Predictions of a model fitted to DFT for possibly hypothetical materials (not simulated directly).

ML-DFT (r2SCAN) run on CaZnSnN2 [R-3m] finished: electronic permittivity by r2SCAN = 8.2
ML-DFT (r2SCAN) run on monoclinic In5Sc2LuO12 [Cm] finished: electronic permittivity = 4.22
ML-hybrid DFT (HSE06) run on Al4V2Sb2W3O20 [P-1] finished: electronic permittivity = 4.77
ML-HSEsol run on tetragonal ZnMg3S4 [I-42m] finished: electronic permittivity = 4.08
ML-DFT (r2SCAN) run on tetragonal AgScTe2 [P-42_1m] finished: electronic permittivity = 12.9
ML-DFT (r2SCAN) run on hexagonal KPO3NH3 [P6_3] finished: electronic permittivity = 2.42
ML-HSEsol run on tetragonal SnCdNa2Se4 [I-4] finished: electronic permittivity = 4.76
ML-r2SCAN and r2SCAN+rVV10 run on hexagonal AgSrAs [P6_3/mmc] finished: electronic permittivity = 13.0